Surrogate-model predictions

## RbLaSe₂ (0001) [R-3m]/YF₃ (101) [Pnma] interface
ML-r2SCAN+rVV10 results
work of separation: 0.2 J/m²

## Cd (10-10) [P6₃/mmc]/Nb₃Ge (110) [Pm-3n] interface
ML-r2SCAN+rVV10 results
work of separation: 2.7 J/m²